BaS(100) [Fm-3m] on SrTiO3(110) [Pm-3m] | ML-r2SCAN+rVV10 (remark: this method failed a lab check) | work of separation 0.56 J/m²
Sr2Zn3(PO4)2(SeO3)2 in P21/c | ML-DFT-HSE06 | electronic permittivity 2.90
Li2Ag4Sb2Te3Se2S3 in C2, No. 5 | ML-r2SCAN and r2SCAN+rVV10 | static permittivity 12.4
GaSb0.9375As0.0625/AlSb0.25As0.75 heterostructure grown on In0.49Ga0.51As(110) | ML-HSE06 + SOC (remark: this method failed a lab check) | hole barrier from the first layer into the second 1.10 eV
Nb, isolated Ga solute atom | ML-DFT-r2SCAN | heat of solution from its element -0.79 eV
Ga3Sb3W2C in Imma, No. 74 | ML-r2SCAN+rVV10 | shear modulus 61 GPa
amorphous Si0.44B0.39Al0.17O1.72 | ML-r2SCAN with HSE06's shift (remark: a learned potential made the glass; this method failed a lab check) | predicted Tauc gap 7.47 eV
Li2Ga2SnS6 in Fdd2, No. 43 | ML-DFT-r2SCAN | static permittivity 10.0
DySbTe3 in R3m, No. 160 | ML-r2SCAN+rVV10 (remark: 4f levels left out) | predicted band gap 0.92 eV
Sr0.5Ca0.5Zr0.75Hf0.25O3/KSb0.5Ta0.5O3 heterostructure grown on YIn0.75Lu0.25O3(001) | an ML model of a dielectric-dependent hybrid + SOC (remark: this method failed a lab check) | hole barrier from the first layer into the second -0.04 eV
CsInB2Cl8 in P-3, No. 147 | ML-r2SCAN+rVV10 | hole mass 4.8 m_e
TaNi2Ru in P4/mmm, No. 123 | ML-DFT-r2SCAN | resistivity at 300 K 17.1 μΩ cm